Approximate values: calculated results with some random noise added.

In the case of a carbon vacancy neighboring interstitial hydrogen in cubic diamond (C), the (0/+) thermodynamic transition level above the valence band edge from approximate HSE06 is 0.7 eV.
The approximate HSE06 data give the binding energy for neutral defects (isolated defects minus complex) for a calcium atom occupying a gallium lattice site neighboring a silicon atom occupying a gallium lattice site in alpha-GaN as 3.58 eV.
System: an arsenic atom occupying a silicon lattice site neighboring a boron atom occupying a silicon lattice site in 4H-CSi (P63mc, #186); functional: approximate HSE06; binding energy for neutral defects (isolated defects minus complex): about 3.42 eV.
What does approximate HSE06 give for the binding energy for neutral defects (isolated defects minus complex) of a zirconium atom occupying a gallium lattice site neighboring interstitial hydrogen in β-Ga2O3 (C2/m, #12)? 0.0 eV.
Estimated metastable (-/0) thermodynamic transition level above the valence band edge for a nitrogen vacancy neighboring interstitial hydrogen in N2OSi2 (Cmc21, #36) (remark: v_N–H_i(0) can rearrange into a lower defect; v_N–H_i can rearrange into a lower defect) (approximate HSE06): about 5.13 eV.
For the (2-/-) thermodynamic transition level above the valence band edge for a hafnium atom occupying a silicon lattice site neighboring interstitial oxygen in α-quartz O2Si (P3221, #154), the approximate PBE0 value is 4.73 eV.
According to approximate dielectric-dependent hybrid with spin–orbit coupling, the valence band offset ΔEv (positive if lower in SrHfO3) for the KTaO3/SrHfO3 interface, coherently strained to (001)-oriented SrHfO3 equals about 0.5 eV.
Method: approximate PBE0; property: (2-/0) thermodynamic transition level above the valence band edge; structure: C on Si's site next to Ge on Si's site in alpha-quartz SiO2 (P3221) (remark: the host may rearrange around C_Si–Ge_Si(-2)); value: about 6.9 eV.
If you need the valence band offset ΔEv (positive if lower in Al0.5Ga0.5N) for the InAlN (In fraction 0.3125)/AlGaN (Al fraction 0.5) interface, coherently strained to (0001)-oriented GaN (remark: this method failed a lab check: barrier for holes), approximate HSE06 with spin–orbit coupling gives 0.31 eV.
Based on approximate HSE06 with spin–orbit coupling, the valence band offset ΔEv (positive if lower in Hg0.125Mg0.875S0.625Te0.375) for the Hg0.25Zn0.625Mg0.125Se/Hg0.125Mg0.875S0.625Te0.375 interface, coherently strained to (001)-oriented InP is estimated at -0.09 eV.
With approximate r²SCAN, the energy of segregation to the interface from within Al0.5Ga0.5As for Fe substituting for Al or Ga at the Al0.5Ga0.5As/GaAs(001) interface (1.56 × 10¹⁴ atoms per square centimeter) is about -0.06 eV.
System: a carbon atom occupying a boron lattice site in hexagonal BN; functional: approximate PBE0; (0/+) thermodynamic transition level above the valence band edge: 3.87 eV.
What does approximate r2SCAN+rVV10 give for the work of separation of a Ni3N(10-11) [P6322]/PtSi(011) [Pnma] junction? 3.86 J/m^2.
